Calculated results with some random noise added

Within approximate DFT-HSE06, a Mg substitutional on Al neighboring a Zn substitutional on Al (Mg$_{\mathrm{Al}}$–Zn$_{\mathrm{Al}}$) in corundum (Al$_{2}$O$_{3}$) is found to have a binding energy (positive if they attract) (Fermi level at mid-gap) of -0.63 eV. Within approximate DFT-HSE06, an Al substitutional on Si neighboring a B substitutional on Si (Al$_{\mathrm{Si}}$–B$_{\mathrm{Si}}$) in Si$_{2}$N$_{2}$O [#36] is found to have a binding energy (positive if they attract) (Al_Si(0) + B_Si(+1) → Al_Si–B_Si(+1)) of 0.63 eV. Within approximate DFT-HSE06, a Ca substitutional on Al neighboring a Si substitutional on Al (Ca$_{\mathrm{Al}}$–Si$_{\mathrm{Al}}$) in AlN is found to have a binding energy (positive if they attract) (Ca_Al(0) + Si_Al(+1) → Ca_Al–Si_Al(+1)) of 0.62 eV. Within approximate DFT-HSE06, substitutional Al neighboring substitutional Ge (Al$_{\mathrm{Si}}$–Ge$_{\mathrm{Si}}$) in Si is found to have a binding energy (positive if they attract) (Fermi level at the valence band's top) of 0.23 eV. Within approximate DFT-HSE06, a Si substitutional on Ga neighboring a H interstitial defect (Si$_{\mathrm{Ga}}$–H$_{\mathrm{i}}$) in InGaZnO$_{4}$ [#10] (alloy with ordered site occupancy) is found to have a binding energy (positive if they attract) (Si_Ga(+1) + H_i(+1) → Si_Ga–H_i(+2)) of -0.35 eV. A Te substitutional on As neighboring a Ga vacancy (Te$_{\mathrm{As}}$–V$_{\mathrm{Ga}}$) in GaAs was studied in approximate DFT-HSE06 (remark: v_Ga can rearrange into a lower defect), where its binding energy (positive if they attract) (Te_As(+1) + v_Ga(-2) → Te_As–v_Ga(-1)) equals 1.5 eV. Within approximate DFT-HSE06, a S substitutional on O neighboring a Ta substitutional on Hf (S$_{\mathrm{O}}$–Ta$_{\mathrm{Hf}}$) in monoclinic HfO$_{2}$ (remark: a level of S_O–Ta_Hf may be missing) is found to have a binding energy (positive if they attract) (between neutral defects) of 0.8 eV. A Hf substitutional on Ga neighboring a N substitutional on O (Hf$_{\mathrm{Ga}}$–N$_{\mathrm{O}}$) in monoclinic Ga$_{2}$O$_{3}$ was studied in approximate DFT-HSE06, where its binding energy (positive if they attract) (Hf_Ga(+1) + N_O(+1) → Hf_Ga–N_O(+2)) equals -0.18 eV. Substitutional Ga neighboring substitutional S (Ga$_{\mathrm{Ge}}$–S$_{\mathrm{Ge}}$) in Ge was studied in approximate DFT-HSE06, where its binding energy (positive if they attract) (between neutral defects) equals 1.28 eV. Within approximate DFT-HSE06, a F interstitial defect neighboring a F interstitial defect (F$_{\mathrm{i}}$–F$_{\mathrm{i}}$) in GaN (remark: F_i can rearrange into a lower defect) is found to have a binding energy (positive if they attract) (F_i(-1) + F_i(0) → F_i–F_i(-1)) of 1.7 eV. Li on Mg's site next to a vacancy of Mg in MgO [Fm-3m] was studied in approximate DFT-HSE06, where its binding energy (positive if they attract) (Li_Mg(-1) + v_Mg(0) → Li_Mg–v_Mg(-1)) equals 0.23 eV. Within approximate DFT-HSE06, a Mg substitutional on Ga neighboring an O substitutional on P (Mg$_{\mathrm{Ga}}$–O$_{\mathrm{P}}$) in GaP is found to have a binding energy (positive if they attract) (Mg_Ga(-1) + O_P(-1) → Mg_Ga–O_P(-2)) of 1.11 eV. Within approximate DFT-HSE06, a Be substitutional on In neighboring a Si substitutional on In (Be$_{\mathrm{In}}$–Si$_{\mathrm{In}}$) in InP is found to have a binding energy (positive if they attract) (between neutral defects) of 1.44 eV. A B substitutional on Si neighboring an O interstitial defect (B$_{\mathrm{Si}}$–O$_{\mathrm{i}}$) in 4H-SiC [#186] was studied in approximate DFT-HSE06 (remark: B_Si–O_i can rearrange into a lower defect), where its binding energy (positive if they attract) (Fermi level at mid-gap) equals 1.19 eV.